These calculated values have been blurred a little, so none is exact

* ZrSiO4 in I41/amd, Al migration by the interstitial mechanism, zircon-type, charge +3: approximate r2SCAN meta-GGA migration barrier (along [0 0 1]) 0.71 eV
* calcium fluoride in Fm-3m, hafnium diffusing interstitially, fluorite-type, 2+ charge state, unpaired electrons: 2: approximate HSE06 hybrid DFT migration barrier (in all three dimensions) 2.69 eV
* alumina in R-3c, migration of the Fe_Al–V_Al pair, corundum, 3- charge state, unpaired electrons: 5: approximate r2SCAN meta-GGA (remark: 1 of the search's elastic bands or relaxations gave no result, which could hide a lower path) migration barrier (in all three dimensions) 2.29 eV
* SiGe in F-43m, W migration by the interstitial mechanism, ordered zinc-blende, charge 0: approximate r2SCAN meta-GGA (remark: At the highest saddle the closed shell isn't the lowest electronic state; If the spin changes on the way, to 2 unpaired electrons, the barrier in r2SCAN could be as low as 2.16 eV; If the spin changes on the way, to 2 unpaired electrons, the barrier in HSE06 could be as low as 2.18 eV; If the spin changes on the way, to 4 unpaired electrons, the barrier in r2SCAN in the smaller cell could be as low as 2.20 eV) migration barrier (in all three dimensions) 2.81 eV
* niobium, migration of the Ru_Nb–V_Nb pair: approximate r2SCAN meta-GGA migration barrier (in all three dimensions) 1.82 eV
* hafnium silicate in I41/amd, antimony diffusing interstitially, zircon-type, 1- charge state: approximate r2SCAN meta-GGA migration barrier (along [0 0 1]) 0.51 eV
* carbon in Fd-3m, aluminum diffusing interstitially, diamond-cubic, 3+ charge state: approximate r2SCAN meta-GGA migration barrier (in all three dimensions) 2.11 eV
* indium phosphide, chromium diffusing interstitially, 1+ charge state, unpaired electrons: 5: approximate r2SCAN meta-GGA migration barrier (in all three dimensions) 0.73 eV
* In2O3 in Ia-3, K migration by the interstitial mechanism, bixbyite, charge +1: approximate r2SCAN meta-GGA migration barrier (in all three dimensions) 2.14 eV
* ZnSe in F-43m, Al migration by the interstitial mechanism, zinc-blende, charge +3: approximate r2SCAN meta-GGA (remark: In r2SCAN a form with the displaced host atom further from the guest, or the host further rearranged, lies up to 0.2 eV below the lowest compact form) migration barrier (in all three dimensions) 1.67 eV
* TiO2 in P42/mnm, Si migration by the vacancy mechanism, rutile, on Ti's site, paired with a vacancy of Ti, charge -4: approximate r2SCAN meta-GGA migration barrier (in all three dimensions) 1.21 eV
* silicon, migration of the Se_Si–V_Si pair, neutral charge state, unpaired electrons: 2: approximate HSE06 hybrid DFT (remark: If the spin changes on the way, to 0 unpaired electrons, the barrier in r2SCAN could be as low as 2.00 eV; If the spin changes on the way, to 0 unpaired electrons, the barrier in HSE06 could be as low as 2.01 eV) migration barrier (in all three dimensions) 2.4 eV
* TiN in Fm-3m, W migration by the vacancy mechanism, rock-salt, on Ti's site, paired with a vacancy of Ti: approximate r2SCAN meta-GGA migration barrier (in all three dimensions) 4.08 eV
* germanium, gold diffusing interstitially, 1+ charge state: approximate HSE06 hybrid DFT migration barrier (in all three dimensions) 0.32 eV
* silver, migration of the W_Ag–V_Ag pair: approximate r2SCAN meta-GGA (remark: The lowest form has the vacancy as far from the guest as the definition allows, so they may repel, and be kept together only by the definition) migration barrier (in all three dimensions) 1.79 eV
* aluminum arsenide, bromine diffusing interstitially, 1+ charge state: approximate r2SCAN meta-GGA migration barrier (in all three dimensions) 1.16 eV